Estimated by a model fitted to DFT

Task: estimate the ML-r2SCAN+rVV10 result for P-3m1 CaMg2Bi2(0001) on Pnna BiTaO4(010).
Answer: W$_{sep}$ 1.13 J/m^2

Task: estimate the ML-r2SCAN+rVV10 result for MnPt (101)/CoPt (001).
Answer: W$_{sep}$ 4.14 J/m^2

Task: estimate the ML-r2SCAN+rVV10 result for Fd-3m MgCu2(110) on Pm-3m CoAl(110).
Answer: W$_{sep}$ 3.34 J/m^2

Task: estimate the ML-r2SCAN+rVV10 result for V$_2$AlC (10-10)/PdTe (10-10).
Answer: W$_{sep}$ 1.4 J/m^2

Task: estimate the ML-r2SCAN+rVV10 result for TaRu (101)/AlSb (110) (remark: this method failed a lab check: work of separation).
Answer: W$_{sep}$ 2.38 J/m^2

Task: estimate the ML-r2SCAN+rVV10 result for Ge (110)/CaZrO$_3$ (001).
Answer: W$_{sep}$ 1.28 J/m^2

Q: What does ML-r2SCAN+rVV10 give for PtAl (100)/TmAu (100)?
A: The W$_{sep}$ is 3.43 J/m^2.

Q: What does ML-r2SCAN+rVV10 give for P4/mmm FeNi(100) on P4/nmm SnO(001) (remark: this method failed a lab check: work of separation)?
A: The W$_{sep}$ is 1.52 J/m^2.